Learned estimates of DFT results (not calculations):

Nd2SnS5 in Pbam, Zr_Nd center | ML-HSE06 hybrid DFT (remark: further charges may be stable; 4f levels left out) | ε(+/0) − E_v 0.61 eV
MoRhPdGa in F-43m | ML-r2SCAN meta-GGA | enthalpy of formation -0.23 eV atom⁻¹
BaZnTe2O7 in Ama2, N_O center | ML-r2SCAN with HSE06 band edges (remark: further charges may be stable) | ε(+/0) − E_v 1.56 eV
Al2HfZrIn4 in P3m1 | ML-r2SCAN meta-GGA | enthalpy of formation -0.24 eV atom⁻¹